# ML estimates

CaZnMnF6 (P63/m)
functional: ML-r2SCAN+U and HSE06
static dielectric constant: 8.0

LiMg7N7OSr4 (P21)
functional: ML-DFT (r2SCAN)
static dielectric constant: 17.3

K2PtS2 (Immm)
functional: ML-r2SCAN and r2SCAN+rVV10
static dielectric constant: 8.3

potassium tetraiodozincate (K2ZnI4) (P21)
functional: ML-r2SCAN and r2SCAN+rVV10
static dielectric constant: 6.41

CuScSe3Sr (Cmcm)
functional: ML-DFT (r2SCAN)
static dielectric constant: 19.2

Ba2LiNa3Si2Te8 (P1)
functional: ML-hybrid DFT (HSE06)
static dielectric constant: 12.1

potassium pertechnetate (KTcO4) (I41/a)
functional: ML-DFT (r2SCAN)
static dielectric constant: 5.47

BeCd2Te3 (Cmc21)
functional: ML-r2SCAN and r2SCAN+rVV10
static dielectric constant: 10.1

K5RbTe3 (C2/c)
functional: ML-r2SCAN and r2SCAN+rVV10
static dielectric constant: 6.44

AsBSe3 (P21/c)
functional: ML-r2SCAN and r2SCAN+rVV10
static dielectric constant: 8.4

CuCr2F8·2H2O (C2/c)
functional: ML-r2SCAN+U and HSE06
static dielectric constant: 5.85

F6SrZn2 (P-31m)
functional: ML-DFT (r2SCAN)
static dielectric constant: 7.3